SrVCoAs2O10 in P-1, no. 2 by ML-hybrid DFT (HSE06) => estimated band gap 3.1 eV